compound & symmetry & system & method & median relaxation time τ of the heat carriers [ps] \\
\hline
LuNb3O24P6 & R3 & at 300 K & ML-r2SCAN & 1.47 \\
CaO8S2Sr & P-3m1 & at 300 K & ML-r2SCAN & 1.30 \\
BaO6TeTi & P312 & at 300 K & ML-r2SCAN & 9.4 \\
ZnSAsP & Cc & at 300 K & ML-r2SCAN & 41.4 \\
AlLa3O6 & Cmc21 & at 300 K & ML-r2SCAN & 12.1 \\
RbLi2AsO4 & Immm & at 300 K & ML-r2SCAN & 4.4 \\
AgGd2RbSe4 & Cmcm & at 300 K & ML-r2SCAN+rVV10 & 15.7 \\
Sr2Ag2SbN & P-6m2 & at 300 K & ML-r2SCAN+rVV10 & 5.3 \\